Machine-learning estimates, not calculations

| Compound | Space group | System | Theory | Remark | Result |
|---|---|---|---|---|---|
| bixbyite In2O3 | Ia-3 | Li interstitial immediately neighbouring C occupying one In site | ML-HSE06 | - | binding energy, neutral complex from neutral partners 0.54 eV |
| sapphire (Al2O3) | - | Co_i-H_i complex | ML-HSE06 | shallow levels aren't counted | ε(+4/+3) above the valence band maximum 0.61 eV |
| orthorhombic Si2N2O | - | one W atom in place of a host Si atom in the first coordination shell of F occupying one N site | estimated HSE06 | shallow levels aren't counted | ε(-1/-2) above the valence band maximum 5.16 eV |
| wurtzite AlN | P63mc | As_Al-As_N pair | ML-predicted HSE06 | shallow levels aren't counted | thermodynamic +1/0 level above the valence band 3.15 eV |
| zircon, ZrSiO4 | - | B_Zr-C_i complex | estimated HSE06 | - | neutral-state association energy 5.68 eV |
| CuAu-I ordered InGaAs2 | - | Al substituting for In next to a single P atom replacing In, an ordered alloy | ML-HSE06 | shallow levels aren't counted | position of the +2/+1 level above the VBM 0.44 eV |
| InGaZnO4 | P2/m | first-neighbour pair formed by Na occupying one Ga site and the V_Zn defect, an ordered alloy | estimated HSE06 | - | complex binding energy, Na_Ga(-2) + v_Zn(-2) → Na_Ga–v_Zn(-4) -1.26 eV |
| zinc-blende CdTe | - | Ti on the Cd site paired with a Cd vacancy in the -2 charge state | ML-predicted HSE06 | - | migration barrier 1.35 eV |
| beta-Si3N4 | P63/m | Re on Si's site next to Si on N's site | surrogate HSE06 | - | neutral binding energy 2.8 eV |
| zinc-blende GaAs | F-43m | Fe on Ga's site next to Te on As's site | estimated HSE06 | - | pair binding energy at total charge +1 0.2 eV |
| monoclinic HfO2 | P21/c | La on the Hf sublattice and Te at a site normally held by O side by side | estimated HSE06 | - | binding energy at E_F = the conduction band's bottom 0.45 eV |
| tungstenite (WS2) | P63/mmc | Ti-on-W substitution adjacent to a single Ti atom replacing W | ML-predicted HSE06 | shallow levels aren't counted | transition level for -2/-3 relative to the VBM 1.37 eV |